amorphous Zn66Ga20In10Bi4 oxide was studied in ML-r2SCAN+rVV10 (remark: a learned potential made the glass), where its Young's modulus (Y) equals 92 GPa. the hexagonal SrPd5(0001)/α-BiNbO4(100) interface, fit 2 was studied in ML-r2SCAN+rVV10 with HSE06 band edges (remark: this method failed a lab check), where its φBn equals 1.2 eV. amorphous Sb64Ta36 oxynitride with 37% N was studied in ML-r2SCAN (remark: a learned potential made the glass), where its ΔEf equals -1.5 eV per atom. Al3Bi8IrO28SbTa3(1 1 2) surface (space group P1, no. 1) was studied in ML-r2SCAN, where its specific surface energy equals 1.0 J m-2. Al0.59Si0.41O0.999N0.47 glass was studied in ML-r2SCAN+rVV10 (remark: a learned potential made the glass), where its energy of formation equals -2.4 eV per atom. monolayer Bi2Te3 contacted by Re(10-10) was studied in ML-r2SCAN+rVV10 with HSE06 band edges (remark: this method failed a lab check), where its φBn equals -0.5 eV. Within ML-r2SCAN, As2CuSe6Y (space group P63mc, no. 186) (at 300 K) is found to have a κL (isotopically pure) of 0.9 W/(m·K). Within ML-r2SCAN+rVV10, (SnO2)0.677(GeO2)0.172(ZnO)0.141(In2O3)0.01 glass (remark: a learned potential made the glass) is found to have a material density of 6.1 g cm⁻³. the BiAg2S4 bilayer was studied in ML-r2SCAN+rVV10 (remark: this method failed a lab check), where its work of separation W_sep equals 0.43 J m-2. amorphous P72Fe24Si4 was studied in ML-r2SCAN (remark: a learned potential made the glass; the modulus is about 15% above a fully relaxed glass's), where its Young's modulus (Y) equals 117 GPa. Within ML-r2SCAN, K2Na2NpO4 (space group C2/m, no. 12) (at 300 K) is found to have a κL (isotopically pure) of 4 W/(m·K). an In0.1875Al0.125Ga0.6875As0.9375P0.0625/Al0.375Ga0.625As0.25P0.75 heterostructure, coherently strained to (001)-oriented GaP was studied in ML-HSE06 + SOC (remark: this method failed a lab check), where its valence band step from Al0.375Ga0.625As0.25P0.75 to In0.1875Al0.125Ga0.6875As0.9375P0.0625 equals 0.7 eV. an orthorhombic PtO2(100)/hexagonal WTe2(0001) junction, fit 2 was studied in ML-r2SCAN+rVV10 with HSE06 band edges, where its valence band step from WTe2 to PtO2 equals -1.0 eV. Si0.84Y0.16O0.608N0.875 glass was studied in ML-r2SCAN+rVV10 (remark: a learned potential made the glass), where its energy of formation equals -1.9 eV per atom. Within ML-r2SCAN+rVV10, monolayer GeS contacted by Au(110) is found to have a work of adhesion W_adh for rigid separation of 1.1 J m-2. Al3C3La2Mn3Ni (space group C2/c, no. 15) was studied in ML-r2SCAN, where its plasma energy ħω_p equals 1.6 eV.